Learned estimates of DFT results for real and hypothetical materials (not first-principles results):

According to ML-r²SCAN with HSE06 band edges, a ScZn12 contact to Si (110) (remark: this method failed a lab check) has an electron Schottky barrier of 0.47 eV.
According to ML-r²SCAN with HSE06 band edges, a Ni3Sn4 contact to Cd2SeTe (001) (remark: this method failed a lab check) has an electron Schottky barrier of 0.09 eV.